Estimated by a model fitted to DFT

| compound | theory | remark | result |
|---|---|---|---|
| orthorhombic TiSi(210)/W(110) [Im-3m] | surrogate r²SCAN+rVV10 | - | ideal work of separation (W_sep) 4.15 J/m2 |
| tetragonal MoO2(100)/cubic Li2O(111) | surrogate r²SCAN+rVV10 | this method failed a lab check: work of separation | ideal work of separation (W_sep) 0.51 J/m2 |
| cubic CoAl(100)/hexagonal YCu5(10-10) | surrogate r²SCAN+rVV10 | - | ideal work of separation (W_sep) 4.09 J/m2 |
| tetragonal CuAl2(110)/orthorhombic ZrSi(111) | surrogate r²SCAN+rVV10 | - | ideal work of separation (W_sep) 2.22 J/m2 |
| P6/mmm MgB2(0001) on 4H SiC(0001)A | surrogate r²SCAN+rVV10 | this method failed a lab check: work of separation | ideal work of separation (W_sep) 4.83 J/m2 |
| hexagonal TiSe(10-10)/TiSi2(010) [Cmcm] | surrogate r²SCAN+rVV10 | - | ideal work of separation (W_sep) 3.28 J/m2 |
| Na(110)/Al-terminated 211 MAX-type Ta2AlC(0001) | surrogate r²SCAN+rVV10 | this method has passed no lab check, and failed one on pairs that react | separation work 1.16 J/m2 |
| Fm-3m Au(100) on R-3m KPrS2(10-14) | surrogate r²SCAN+rVV10 | this method failed a lab check: work of separation | ideal work of separation (W_sep) 0.9 J/m2 |
| hexagonal NbB2(11-20)/hexagonal ZrB2(0001) | surrogate r²SCAN+rVV10 | - | ideal work of separation (W_sep) 5.83 J/m2 |
| hexagonal Hf3Al3C5(0001)/orthorhombic Ag2SO4(001) | surrogate r²SCAN+rVV10 | this method failed a lab check: work of separation | ideal work of separation (W_sep) 2.64 J/m2 |
| orthorhombic Pt3Ge2(001)/orthorhombic AgCu2PS4(010) | surrogate r²SCAN+rVV10 | this method failed a lab check: work of separation | ideal work of separation (W_sep) 0.6 J/m2 |
| hexagonal Ru(10-11)/hexagonal Nb3S4(10-10) | surrogate r²SCAN+rVV10 | - | ideal work of separation (W_sep) 2.6 J/m2 |
| Pnma Co2Si(001) on Pm-3m AuZn(100) | surrogate r²SCAN+rVV10 | - | ideal work of separation (W_sep) 2.91 J/m2 |
| I4/mmm MoSi2(001) on Pm-3m YMg(110) | surrogate r²SCAN+rVV10 | - | ideal work of separation (W_sep) 3.28 J/m2 |
| cubic Ni3Ge(111)/orthorhombic TiGe2(001) | surrogate r²SCAN+rVV10 | - | ideal work of separation (W_sep) 3.9 J/m2 |
| La(001)/scheelite-type CaWO4(001) | surrogate r²SCAN+rVV10 | this method failed a lab check: a work of adhesion's change between two substrates | separation work 1.17 J/m2 |